A fitted model's guesses for materials that may not exist

Compound & Symmetry & Theory & Mean interband ε2 from 800 to 2500 nm \\
\hline
Sr2CuAg & P21/m & ML-r2SCAN & 25.6 \\
intermetallic Y2RuSn6 & P-3m1 & ML-r2SCAN & 43.5 \\
intermetallic Ba4CoZn3 & Pmm2 & ML-r2SCAN & 31.1 \\
V2TeSeS2 & P3m1 & ML-r²SCAN+rVV10 & 15.0 \\
intermetallic ScHf2Rh4Al & R-3m & ML-r2SCAN & 21.4 \\
calcium magnesium gold antimonide (Ca2MgAu3Sb4) & P-4m2 & ML-r²SCAN+rVV10 & 9.6 \\
calcium magnesium aluminum germanide (Ca2Mg3Al2Ge) & Cm & ML-r2SCAN & 27.6 \\
GeNi4Si & P-6m2 & ML-r2SCAN & 28.1 \\
Sc2SiIn8 & P4/mmm & ML-r2SCAN & 58.5 \\
Ti5HgN5 & C2/m & ML-r2SCAN & 37.2 \\
Ge2N2TiZr & P4mm & ML-r2SCAN & 16.7 \\
intermetallic Zn4Ga36Rh28Au7 & P-31m & ML-r2SCAN & 33.1 \\
intermetallic Ca3Zr2VY6 & C2/m & ML-r2SCAN & 35.0 \\
barium palladium zinc germanide (Ba2Pd6ZnGe) & C2/m & ML-r2SCAN & 22.2 \\
intermetallic La8CoRuIr2 & P2/m & ML-r2SCAN & 29.3 \\
Sc4SiPb & P4/mnc & ML-r2SCAN & 25.0 \\
intermetallic YHfBe4Ru2 & I-4m2 & ML-r2SCAN & 35.2 \\
intermetallic Sc5Pd4Ga & P4/mmm & ML-r2SCAN & 22.3 \\
CaTa6Zn11Au & R-3m & ML-r2SCAN & 43.6 \\
AlCaGa7Sb2Zn6 & I-4m2 & ML-r2SCAN & 82.1 \\
intermetallic ZnIrPd2Ag2 & Ibam & ML-r2SCAN & 47.4 \\
calcium magnesium germanide (CaMg6Ge2) & P4/mmm & ML-r2SCAN & 31.9 \\
TaZn6CrIr6 & Amm2 & ML-r2SCAN & 38.5 \\
intermetallic HfRhIrY & F-43m & ML-r2SCAN & 27.8 \\